Ni2Ge on AlGaN2(000-1)
functional: ML-r2SCAN
interfacial energy γ: 2.14 J m⁻²

VPd2 on Si(111)
functional: ML-r2SCAN
interfacial energy γ: -0.97 J m⁻²

MoPt2Si3 on GaAs(110)
functional: ML-r2SCAN
interfacial energy γ: 0.90 J m⁻²

HfGe2 on ZnO(10-10)
functional: ML-r2SCAN
interfacial energy γ: -1.99 J m⁻²

ZrCr2 on BeTe(001)
functional: ML-r2SCAN
interfacial energy γ: 0.44 J m⁻²

Al on diamond(111)
functional: ML-r2SCAN
interfacial energy γ: 2.73 J m⁻²

La5Si3 on AlGaN2(000-1)
functional: ML-r2SCAN
interfacial energy γ: 0.39 J m⁻²

Zr on SiGe(110)
functional: ML-r2SCAN
interfacial energy γ: -1.82 J m⁻²

Hf2Ga on AlGaAs2(001)
functional: ML-r2SCAN
interfacial energy γ: 0.29 J m⁻²

BeAu on ZnTe(110)
functional: ML-r2SCAN
interfacial energy γ: 0.84 J m⁻²

Pd on BeTe(001)
functional: ML-r2SCAN
interfacial energy γ: -0.55 J m⁻²

Fe3Si on ZnO(0001)
functional: ML-r2SCAN
interfacial energy γ: 1.55 J m⁻²

PtSn on GaAs(110)
functional: ML-r2SCAN
interfacial energy γ: 0.84 J m⁻²

NbN on InAlP2(001)
functional: ML-r2SCAN
interfacial energy γ: 0.33 J m⁻²

IrSn on GaN(000-1)
functional: ML-r2SCAN
interfacial energy γ: 1.53 J m⁻²

YGa6 on Ga2AsP(110)
functional: ML-r2SCAN
interfacial energy γ: 0.35 J m⁻²

Zr2Pd on InAlP2(001)
functional: ML-r2SCAN
interfacial energy γ: -0.67 J m⁻²

Sc3In on AlN(000-1)
functional: ML-r2SCAN
interfacial energy γ: 0.36 J m⁻²

Y3Au2 on 3C-SiC(110)
functional: ML-r2SCAN
interfacial energy γ: 1.50 J m⁻²

Ir on CdZnTe2(001)
functional: ML-r2SCAN
interfacial energy γ: 1.42 J m⁻²

LaZn4 on AlP(001)
functional: ML-r2SCAN
interfacial energy γ: 0.18 J m⁻²

Lu5Si3 on CdSe(0001)
functional: ML-r2SCAN
interfacial energy γ: -1.42 J m⁻²

Ru2Si on Ga2AsSb(110)
functional: ML-r2SCAN
interfacial energy γ: 0.82 J m⁻²

YH2 on AlP(001)
functional: ML-r2SCAN
interfacial energy γ: -0.12 J m⁻²

VPt on ZnS(001)
functional: ML-r2SCAN
interfacial energy γ: 1.15 J m⁻²

Nb2Se on 3C-SiC(110)
functional: ML-r2SCAN
interfacial energy γ: 1.89 J m⁻²

Au2Ga on InGaP2(001)
functional: ML-r2SCAN
interfacial energy γ: 0.41 J m⁻²

LaSn3 on InGaP2(001)
functional: ML-r2SCAN
interfacial energy γ: -0.04 J m⁻²

Er3Si5 on GaN(000-1)
functional: ML-r2SCAN
interfacial energy γ: 0.05 J m⁻²

Be4B on 4H-SiC(000-1)
functional: ML-r2SCAN
interfacial energy γ: 1.87 J m⁻²

VPt2 on GaAs(001)
functional: ML-r2SCAN
interfacial energy γ: 0.90 J m⁻²

ScRh on InP(001)
functional: ML-r2SCAN
interfacial energy γ: 0.15 J m⁻²